crystal & space group & system & theory & remark & ε(0/−1) − Ev [eV] \\
\hline
Ba6SrZr(BO3)6 & R-3 & Al on Zr's site & ML-DD-RSH-CAM & further charges may be stable & 2.14 \\
monoclinic GeSi2O6 & C2/c & substitutional nitrogen impurity at the oxygen site (NO) & ML-r2SCAN with HSE06 band edges & further charges may be stable & 3.52 \\
tetragonal BaCaGe & P4/nmm & vacant barium site (VBa) & ML-HSE & further charges may be stable & 0.00 \\
trigonal WSiP3 & P3m1 & vacant silicon site (VSi) & ML-HSE & further charges may be stable & 0.66 \\
triclinic C10H18O4Pb & P-1 & hydrogen interstitial (H_i) & ML-HSE & further charges may be stable & 3.67 \\
YVCo2Sb2 & Pmn21 & Sn on Sb's site & ML-HSE & further charges may be stable & 0.15 \\
InAl3Te6 & P31 & Al vacancy & ML-HSE & further charges may be stable & 0.52 \\
monoclinic Rh2Se2BrCl & Cm & vacant chlorine site (VCl) & ML-DD-RSH-CAM & further charges may be stable & 1.44 \\
PtSe2O5 & C2/c & interstitial O & ML-HSE & further charges may be stable & 1.09 \\
hexagonal Sn3N4 & P63/m & substitutional gallium impurity at the tin site (GaSn) & ML-r2SCAN with HSE06 band edges & further charges may be stable & 0.50 \\
MgZnSe2 & P-4m2 & Co on Mg's site & ML-r2SCAN+rVV10 with HSE06 band edges & further charges may be stable & 2.79 \\
orthorhombic RbKSe3 & Cmc21 & substitutional lanthanum impurity at the potassium site (LaK) & ML-DD-RSH-CAM & further charges may be stable & 2.21 \\